## YMn2Zn10 [Cmcm]
ML-r²SCAN results
predicted band gap: 0.00 eV

## orthorhombic ScSe3Tm [Pnma, orthorhombic], neutral point defect V_Se, selenium-rich environment
ML-r²SCAN results
formation energy: 3.95 eV

## GeO2(0001) (quartz structure)–CuPd(110) interface
ML-r2SCAN+rVV10 with HSE06 band edges results
electron barrier: 0.48 eV

## Ca2Ge2As3P [C2]
ML-r2SCANh results
electronic permittivity: 9.3

## hexagonal Ge6N3O6Rb2 (0001) surface [P6_3/mcm, hexagonal]
ML-r²SCAN results
work function: 2.30 eV

## K2Mg3Hg3Se8 [Ibam]
ML-r²SCAN results
electron effective mass: 0.41 electron masses

## monoclinic AsGa3P2 [Cc, monoclinic]
ML-r2SCAN+rVV10 results
formation energy: -0.49 eV per atom

## a-B0.7Lu0.3O1.5/GaN heterojunction
ML-r2SCAN with hybrid band edges results
remark: a learned potential made the glass; this method failed a lab check
electron barrier: 3.47 eV

## NaCl(100) with a LaLuO3(100) overlayer
ML-r2SCAN+rVV10 with HSE06 band edges results
valence offset (film less substrate): 1.59 eV

## interface of GaSb0.9375As0.0625 with Ga0.1875Al0.8125As grown on InAs(110)
ML-HSE06 + SOC results
remark: this method failed a lab check
hole barrier from the first layer into the second: 0.78 eV

## Ni3Si on 6H-SiC(000-1)
ML-r²SCAN results
interface energy: 1.54 J/m²

## orthorhombic O5TiZn4 [Pmn2_1, orthorhombic]
ML-r2SCAN+U results
plasma frequency: 1.24 eV

## Ag3MoO3(PO4) [C2/m], at 300 K
ML-r²SCAN results
isotopically pure lattice thermal conductivity: 0.70 W/(m K)

## triclinic monopotassium phosphate (011) surface [P-1, triclinic]
ML-r²SCAN results
ionization energy: 6.70 eV

## InP(110) with a Cs2Se3(010) overlayer
ML-r2SCAN+rVV10 with HSE06 band edges results
valence offset (film less substrate): -0.05 eV

## Ir2HfAs [Fm-3m], Ir migration by the interstitial mechanism, path: the easiest
ML-r2SCAN on a learned potential's paths results
migration barrier: 0.71 eV

## amorphous Si43P37B20 oxide
ML-r2SCAN with HSE06's shift results
remark: a learned potential made the glass; this method failed a lab check
predicted Tauc gap: 7.71 eV

## triclinic CeHf3O8 [P1, triclinic], point defect Gd_Ce
ML-r2SCAN with HSE06 band edges results
remark: further charges may be stable; 4f levels left out
transition level above valence band (0/-1): 0.91 eV

## BaSrTi2O6(110) [perovskite (100)] with an Y2SiO5(10-1) overlayer
ML-r2SCAN+rVV10 with HSE06 band edges results
valence offset (film less substrate): -0.56 eV

## Im-3m Nb(100) on C2/m Ga2O3(100)
ML-r2SCAN+rVV10 results
remark: this method failed a lab check
work of separation: 2.04 J/m²

## triclinic GeLa2NNi [P-1, triclinic]
ML-r²SCAN results
formation energy: -1.02 eV per atom

## cubic trimolybdenum silicide (211) surface [Pm-3n, cubic]
ML-RPBE results
adsorption energy of COOH by RPBE: -1.29 eV

## interface of In0.375Ga0.625As0.875Sb0.125 with Al0.625Ga0.375As0.4375Sb0.5625 grown on InP(110)
ML-HSE06 + SOC results
remark: this method failed a lab check
electron barrier from the first layer into the second: 0.94 eV

## interface of Ga0.8125In0.1875Sb with In0.8125Al0.1875As0.125P0.875 grown on AlSb(001)
ML-HSE06 + SOC results
remark: this method failed a lab check
electron barrier from the first layer into the second: -0.19 eV